According to ML-r²SCAN+rVV10, ScNiBi [F-43m] has a mean lattice thermal conductivity with one isotope of each element at 300 K by the Boltzmann equation in r2SCAN of 13.6 W/(m K).
At the ML-DFT-HSE06 level, In5P3Te3 [Pc] shows an electronic permittivity of 9.3.
At the ML-r²SCAN+rVV10 level, Pb(001) on SiO2(111) (α-cristobalite structure) (remark: this method failed a lab check) shows a work of separation of 0.37 J/m².
According to ML-r²SCAN+rVV10 with HSE06 band edges, the YB12(110) (Fm-3m)/ZnGa2O4(100) (Fd-3m) contact (remark: this method failed a lab check) has an electron barrier of 0.59 eV.
At the ML-DFT-r2SCAN level, the phosphorus–hydrogen anti-site defect pair in Sr(H2PO4)2 [P1] (charge: 0) shows an energy to exchange two nearby atoms of 3.11 eV.
At the ML-r²SCAN+rVV10 level, a-Ag14Se57S29 (at.%) (remark: a learned potential made the glass) shows a density of 4.46 g/cm³.
At the ML-DFT-HSE06 level, Ca3Zr3WN8 [R-3m] shows an estimated band gap of 1.30 eV.
At the ML-r²SCAN+rVV10 level, cesium tetrathioarsenate [I-43m] (remark: without LO-TO splitting) shows a top optical phonon of 403 cm⁻¹.
At the ML-r²SCAN+rVV10 level, a-Ge19As27Te54 (at.%) (remark: a learned potential made the glass) shows a Young's modulus of 21.2 GPa.
At the ML-DFT-r2SCAN level, a-Sb9Se21S70 (at.%) (remark: a learned potential made the glass) shows a static dielectric constant of 7.18.
At the ML-DFT-r2SCAN level, Ag3CrO4F [P-43m] shows a mean electron mass of 2.75 electron masses.
According to ML-TASK, indium oxyfluoride [R-3m] has an estimated band gap of 3.38 eV.
At the ML-r²SCAN with HSE06 band edges level, the Ti2Ga/Si(110) interface, with Pd segregated at the interface (remark: this method failed a lab check) shows an electron barrier of 0.44 eV.
According to ML-r²SCAN+rVV10, a-B2O3–Ga2O3–SiO2 (31.7 mol% B2O3, 30.9 mol% Ga2O3, 37.4 mol% SiO2) (remark: a learned potential made the glass) has a formation energy of -2.40 eV/atom.
At the ML-DFT-r2SCAN level, InNi3Ge6SbS5 [Imm2] shows an energy of formation of -0.29 eV per atom.
At the ML-DFT-r2SCAN level, the (001) surface of Ge2B2O7 [C2/m] shows an ionization potential of 8.04 eV.
At the ML-DFT-r2SCAN level, Ti5As3(110) surface [I4/mcm] shows a work function of 4.00 eV.
According to ML-HSE06 + SOC, the In0.9375Al0.0625As0.1875P0.8125/GaSb heterojunction on Zn0.3125Mg0.6875Se(001) (remark: this method failed a lab check) has an electron barrier from the first layer into the second of 0.54 eV.
At the ML-DFT-r2SCAN level, Sr2Zn(AlO3)2 [C2/m] shows a static permittivity of 13.0.
At the ML-r²SCAN+rVV10 level, Nb2AlC(0001) (P63/mmc)/SiC2N4(111) (Pn-3m) (remark: this method failed a lab check) shows a work of separation of 2.33 J/m².
According to ML-r²SCAN+rVV10, Im-3m V(100) on Pnma LaCrO3(110) (remark: this method failed a lab check) has a work of separation of 2.66 J/m².
According to an ML model of a learned potential, amorphous Sb47Y47La6 oxynitride with 17% N has a density of 5.17 g/cm³.
According to ML-DFT-r2SCAN, a neutral Rh vacancy in RhIn [Pm-3m] (Rh-rich) has a defect formation energy of 0.62 eV.
According to ML-r²SCAN+rVV10, a-Ge35Si42Te23 (at.%) (remark: a learned potential made the glass) has a formation energy of 0.15 eV/atom.